Every entry in this file is a machine-learned estimate of what the listed functional would return, not a calculated or measured result. Some random noise has been added.

Note on the first-neighbour pair formed by substitutional Nb and substitutional Ga in germanium: pair binding energy (energy of the isolated neutral defects minus that of the neutral pair) with ML-estimated HSE06 is about 0.3 eV.
ML-estimated HSE06 | the 1NN complex of one vanadium atom in an interstitial position with Ca substituting for Ge in SiGe | pairing energy (isolated neutral defects minus neutral pair, positive if bound) | 2.34 eV
The neutral-pair binding energy for Mn substituting for Ge and an extra Mn atom between lattice sites in adjacent positions in the Ge (Fd-3m) lattice, according to ML-estimated HSE06, is 2.64 eV.
For the Sr-on-Ge substitution in the first coordination shell of an interstitial Pt atom in SiGe, ordered as zinc blende (the real alloy is random), the defect-pair binding energy (all species neutral, positive for attraction) at the ML-estimated HSE06 level of theory is 3.3 eV.
The value we adopt for the ML-estimated HSE06 complex binding energy (sum of the two neutral formation energies minus that of the neutral pair) of a complex of an interstitial Nb atom and substitutional S on the Si site at nearest-neighbour separation in Si (Fd-3m) is about 1.4 eV.
The incremental binding energy (separate cluster and interstitial minus the combined complex, all neutral) that ML-estimated HSE06 assigns to a vacant site bordered by three Mg in substitutional positions in germanium with a single W interstitial attached is 2.2 eV.
The value we adopt for the ML-estimated HSE06 pairwise binding energy of the 1NN complex of one Pt atom in an interstitial position with Sr substituting for Ge in SiGe, ordered as zinc blende (the real alloy is random) (remark: all defects neutral) is 3.2 eV.
We report the ML-estimated HSE06 neutral-pair binding energy for the nearest-neighbour pair of a single Fe atom replacing Ge and a substitutional La atom in germanium as 1.8 eV.
Entry for interstitial Cu held at a monovacancy with four Ge substituted in its first shell in silicon (remark: all defects neutral): ML-estimated HSE06 stepwise interstitial binding energy = about 3.5 eV.
With exchange and correlation described by ML-estimated HSE06, the interstitial trapping energy for a cluster of four Bi substituted next to a vacancy in germanium with Co at an interstitial site attached (remark: all defects neutral) is 0.6 eV.
With ML-estimated HSE06, the full dissociation energy (cost of separating the cluster into a vacancy and individual dopants, all neutral) for a vacant site bordered by three Al and one B in substitutional positions in silicon is about 3.8 eV.
